Surrogate-model predictions

[ML-estimated r²SCAN+rVV10] hexagonal thulium(10-10) covered by L12 VIr3(100): work per unit area to separate the interface into two free surfaces = 4.9 J/m²
[ML-estimated r²SCAN+rVV10] Sc(0001) on LiCl(110) (rock salt structure) (remark: this method failed a lab check: a work of adhesion's change between two substrates): reversible work per unit area to separate the interface into two free surfaces = 0.9 J/m²
[ML-estimated r²SCAN+rVV10] tetragonal tribarium silicate (110) covered by rhombohedral indium fluoride (01-12): work per unit area to separate the interface into two free surfaces = 2.1 J/m²
[ML-estimated r²SCAN+rVV10] cubic SrHg(111) covered by antifluorite diiridium phosphide (110): work per unit area to separate the interface into two free surfaces = 2.2 J/m²
[ML-estimated r²SCAN+rVV10] CuAu(101)–calcium tungstate (001) interface (remark: this method failed a lab check: a work of adhesion's change between two substrates): reversible work per unit area to separate the interface into two free surfaces = 0.4 J/m²
[ML-estimated r²SCAN+rVV10] Pbam Bi2Al4O9(001) on P-4m2 Ga2AsP(001) [zincblende (100)]: work per unit area to separate the interface into two free surfaces = 1.1 J/m²
[ML-estimated r²SCAN+rVV10] Sc(0001) on TiB(101) (FeB structure) (remark: this method has passed no lab check, and failed one on pairs that react): reversible work per unit area to separate the interface into two free surfaces = 3.9 J/m²
[ML-estimated r²SCAN+rVV10] monoclinic zirconium trisulfide (001) covered by cubic cadmium sulfide (110): work per unit area to separate the interface into two free surfaces = 0.2 J/m²
[ML-estimated r²SCAN+rVV10] sodium(110)–Mo-terminated dimolybdenum boride (001) interface (remark: this method has passed no lab check, and failed one on pairs that react): reversible work per unit area to separate the interface into two free surfaces = 1.4 J/m²
[ML-estimated r²SCAN+rVV10] hexagonal InGaO3(0001) covered by hexagonal perovskite Ba5Nb4O15(0001): work per unit area to separate the interface into two free surfaces = 0.6 J/m²
[ML-estimated r²SCAN+rVV10] Ti(0001) on B-ended ZrB2(0001) (aluminium diboride structure) (remark: this method has passed no lab check, and failed one on pairs that react): reversible work per unit area to separate the interface into two free surfaces = 7.1 J/m²
[ML-estimated r²SCAN+rVV10] fcc platinum(100) covered by fcc aluminum(110): work per unit area to separate the interface into two free surfaces = 4.8 J/m²